Estimates, from a fitted model

Columns: ML-estimated melting point [K]; ML-estimated room-temperature thermal conductivity [W/(m K)]; ML-estimated highest phonon frequency [cm^-1]; ML-estimated formation energy [eV/atom]
TaAgBr5I 640 0.448 240 -0.83
CdKI3 640 0.404 160 -1.10
HgGd3I11 820 0.472 170 -1.32
Co5TiSi5 1700 14.4 480 -0.56
NiIr3 2100 72 210 0.00
thallium trichloride 440 0.77 330 -0.82
VBr3O 390 0.89 880 -1.22
dysprosium diantimonide (Cmcm) 1500 10.9 170 -0.85
ZnGeBSbAs2 1000 6.5 590 -0.09